# A fitted model's guesses for known or invented materials (not simulated directly)

When the In$_{0.9375}$Ga$_{0.0625}$As$_{0.9375}$Sb$_{0.0625}$–In$_{0.125}$Ga$_{0.875}$As$_{0.125}$Sb$_{0.875}$ heterointerface on AlAs$_{0.0625}$Sb$_{0.9375}$(001) is calculated with ML-HSE06 + spin-orbit coupling (remark: this method failed a lab check), the E$_v$(first layer) - E$_v$(second layer) is -0.45 eV. We ran ML-HSE06 + spin-orbit coupling on the In$_x$Al$_{1-x}$P (x = 0.8125)–Ga$_{0.375}$Al$_{0.625}$As$_{0.875}$Sb$_{0.125}$ heterointerface on In$_{0.25}$Ga$_{0.75}$As(001) (remark: this method failed a lab check) and found that its E$_v$(first layer) - E$_v$(second layer) is -0.40 eV. We ran ML-HSE06 + spin-orbit coupling on the Zn$_{0.25}$Hg$_{0.75}$Te$_{0.5625}$Se$_{0.4375}$–Zn$_{0.6875}$Cd$_{0.3125}$S$_{0.375}$Se$_{0.625}$ heterointerface on MgS(001) (remark: this method failed a lab check) and found that its E$_v$(first layer) - E$_v$(second layer) is 1.27 eV. When In0.6875Al0.3125As0.625P0.375/AlAs0.3125Sb0.6875 on InP(001) is calculated with ML-HSE06 + spin-orbit coupling (remark: this method failed a lab check), the E$_v$(first layer) - E$_v$(second layer) is -0.51 eV. When the In$_{0.3125}$Al$_{0.125}$Ga$_{0.5625}$As$_{0.25}$P$_{0.75}$–AlP$_{1-x}$Sb$_x$ (x = 0.3125) heterointerface on GaSb(001) is calculated with ML-HSE06 + spin-orbit coupling (remark: this method failed a lab check), the E$_v$(first layer) - E$_v$(second layer) is 0.02 eV. We ran ML-HSE06 + spin-orbit coupling on the InP–AlSb heterointerface on GaSb(001) (remark: this method failed a lab check) and found that its E$_v$(first layer) - E$_v$(second layer) is -0.45 eV. When the In$_{0.8125}$Ga$_{0.1875}$As$_{0.9375}$Sb$_{0.0625}$–In$_{0.875}$Ga$_{0.125}$As$_{0.875}$Sb$_{0.125}$ heterointerface on InAs(001) is calculated with ML-HSE06 + spin-orbit coupling (remark: this method failed a lab check), the E$_v$(first layer) - E$_v$(second layer) is -0.04 eV. We ran ML-HSE06 + spin-orbit coupling on the ZnO–In$_x$Al$_{1-x}$N (x = 0.25) heterointerface on In$_{0.125}$Al$_{0.875}$N(10$\bar{1}$0) (remark: this method failed a lab check) and found that its E$_v$(first layer) - E$_v$(second layer) is 0.30 eV. We ran ML-HSE06 + spin-orbit coupling on the InAs–In$_{0.25}$Ga$_{0.75}$As$_{0.5}$Sb$_{0.5}$ heterointerface on GaP(001) (remark: this method failed a lab check) and found that its E$_v$(first layer) - E$_v$(second layer) is -0.41 eV. We ran ML-HSE06 + spin-orbit coupling on the CdTe–In$_{0.3125}$Al$_{0.6875}$As$_{0.5625}$Sb$_{0.4375}$ heterointerface on CdTe(001) (remark: this method failed a lab check) and found that its E$_v$(first layer) - E$_v$(second layer) is -0.45 eV. We ran ML-HSE06 + spin-orbit coupling on AlAs0.1875Sb0.8125/AlP on GaSb(110) (remark: this method failed a lab check) and found that its E$_v$(first layer) - E$_v$(second layer) is 0.54 eV. When the In$_x$Ga$_{1-x}$As (x = 0.75)–In$_{0.9375}$Al$_{0.0625}$As$_{0.4375}$P$_{0.5625}$ heterointerface on InP(001) is calculated with ML-HSE06 + spin-orbit coupling (remark: this method failed a lab check), the E$_v$(first layer) - E$_v$(second layer) is 0.28 eV. We ran ML-HSE06 + spin-orbit coupling on the In$_{0.1875}$Al$_{0.0625}$Ga$_{0.75}$As–Al$_x$Ga$_{1-x}$As (x = 0.6875) heterointerface on Al$_{0.25}$Ga$_{0.75}$As(001) (remark: this method failed a lab check) and found that its E$_v$(first layer) - E$_v$(second layer) is 0.44 eV. We ran ML-HSE06 + spin-orbit coupling on Hg0.625Cd0.375Te/CdSe0.5625Te0.4375 on CdTe(110) (remark: this method failed a lab check) and found that its E$_v$(first layer) - E$_v$(second layer) is 0.49 eV. When Al0.0625Ga0.9375As0.5625Sb0.4375/In0.5Ga0.5As on In0.25Al0.75As(001) is calculated with ML-HSE06 + spin-orbit coupling (remark: this method failed a lab check), the E$_v$(first layer) - E$_v$(second layer) is 0.35 eV. When In0.25Al0.75As/In0.4375Al0.5Ga0.0625As on InP(001) is calculated with ML-HSE06 + spin-orbit coupling (remark: this method failed a lab check), the E$_v$(first layer) - E$_v$(second layer) is -0.06 eV. When the In$_x$Ga$_{1-x}$As (x = 0.5625)–In$_{0.5}$Al$_{0.4375}$Ga$_{0.0625}$As heterointerface on InP(110) is calculated with ML-HSE06 + spin-orbit coupling (remark: this method failed a lab check), the E$_v$(first layer) - E$_v$(second layer) is 0.25 eV. When the Al$_{0.1875}$Ga$_{0.8125}$P$_{0.5625}$Sb$_{0.4375}$–Zn$_{0.4375}$Cd$_{0.3125}$Mg$_{0.25}$Se$_{0.625}$Te$_{0.375}$ heterointerface on In$_{0.625}$Al$_{0.375}$As(001) is calculated with ML-HSE06 + spin-orbit coupling (remark: this method failed a lab check), the E$_v$(first layer) - E$_v$(second layer) is 0.79 eV. When the Al$_x$Ga$_{1-x}$As (x = 0.5)–Al$_x$Ga$_{1-x}$P (x = 0.5) heterointerface on ZnS$_{0.5}$Se$_{0.5}$(110) is calculated with ML-HSE06 + spin-orbit coupling (remark: this method failed a lab check), the E$_v$(first layer) - E$_v$(second layer) is 0.63 eV. We ran ML-HSE06 + spin-orbit coupling on the In$_x$Ga$_{1-x}$As (x = 0.4375)–AlAs$_{1-x}$Sb$_x$ (x = 0.5) heterointerface on InP(001) (remark: this method failed a lab check) and found that its E$_v$(first layer) - E$_v$(second layer) is 0.07 eV. We ran ML-HSE06 + spin-orbit coupling on the InAs$_{1-x}$Sb$_x$ (x = 0.125)–In$_x$Al$_{1-x}$Sb (x = 0.125) heterointerface on AlSb(001) (remark: this method failed a lab check) and found that its E$_v$(first layer) - E$_v$(second layer) is -0.11 eV. We ran ML-HSE06 + spin-orbit coupling on Hg0.0625Cd0.375Mg0.5625S/Cd0.4375Mg0.5625Se0.875Te0.125 on Cd0.4375Mg0.5625S(001) (remark: this method failed a lab check) and found that its E$_v$(first layer) - E$_v$(second layer) is -1.01 eV. When the In$_x$Al$_{1-x}$P (x = 0.6875)–GaAs heterointerface on Ge(110) is calculated with ML-HSE06 + spin-orbit coupling (remark: this method failed a lab check), the E$_v$(first layer) - E$_v$(second layer) is -0.51 eV. When the In$_x$Ga$_{1-x}$N (x = 0.125)–AlN heterointerface on GaN(10$\bar{1}$0) is calculated with ML-HSE06 + spin-orbit coupling (remark: this method failed a lab check), the E$_v$(first layer) - E$_v$(second layer) is 0.76 eV.